## orthorhombic Lu8Ga4Ni7Ge (Immm, #71)
ML-DFT-r2SCAN results
v_m: 2.42 km s⁻¹

## hexagonal WB2C2 (P-6m2, #187)
ML-DFT-r2SCAN results
v_m: 5.86 km s⁻¹

## monoclinic Ti4Ni4Ga7 (Cm, #8)
ML-DFT-r2SCAN results
v_m: 3.58 km s⁻¹

## rhombohedral Si4Ni3Au (R3, #146)
ML-DFT-r2SCAN results
v_m: 2.98 km s⁻¹

## orthorhombic IrPt2Zn3 (Cmmm, #65)
ML-DFT-r2SCAN results
v_m: 2.49 km s⁻¹

## Hf4BN3 (Cmcm)
ML-DFT-r2SCAN results
v_m: 3.93 km s⁻¹

## tetragonal Ca4SnTe5 (I4, #79)
ML-r2SCAN+rVV10 results
v_m: 2.59 km s⁻¹

## monoclinic Y2Cu3Si2 (C2/m, #12)
ML-DFT-r2SCAN results
v_m: 3.49 km s⁻¹

## monoclinic Sc2PtGe (P21/m, #11)
ML-DFT-r2SCAN results
v_m: 2.98 km s⁻¹

## triclinic Ag10O11 (P-1, #2)
ML-r2SCAN+U results
v_m: 1.76 km s⁻¹

## Sr2Pd4CuSn3 (P-4m2)
ML-DFT-r2SCAN results
v_m: 1.63 km s⁻¹

## monoclinic Li3BiO4 (P2/c, #13)
ML-DFT-r2SCAN results
v_m: 3.29 km s⁻¹